Sr3Hf/amorphous ZrO2, interfacial oxygen 2 nm⁻² | ML-r²SCAN (remark: a learned potential made the glass; this method failed a lab check) | gate electrode EWF: 3.50 eV
α-trigermanium tetranitride | ML-GW (G0W0@r2SCAN) | estimated bandgap: 4.23 eV
tetragonal AgAu2Ga2 (P4/nmm, #129) | ML-PBEsol + SOC | electron-phonon resistivity at 300 K: 17.6 uOhm cm
Pd(111)/Ti-terminated Ti3SiC2(0001) interface | ML-r2SCAN+rVV10 (remark: this method failed a lab check) | W_sep: 5.64 J/m²
InAlAs2(001) with a RuB2 overlayer | ML-r2SCAN with HSE06 band edges (remark: this method failed a lab check) | n-type SBH: 0.52 eV
AlN(10-10) with a ScB12 overlayer | ML-r2SCAN with HSE06 band edges (remark: this method failed a lab check) | n-type SBH: 2.33 eV
amorphous In64W19Ga9Sn8 oxide | ML-r2SCAN with HSE06's shift (remark: a learned potential made the glass; this method failed a lab check) | estimated optical band gap (Tauc): 3.27 eV
cubic RhCu3Mg4 (Im-3m, #229), (111) facet | ML-r²SCAN | surface energy: 1.39 J/m²